Output of a DFT surrogate for known or invented materials (not calculations):

non-crystalline Sb54Ge14Ga32
functional: ML-r²SCAN+rVV10
remark: a learned potential made the glass
elastic modulus: 49.4 GPa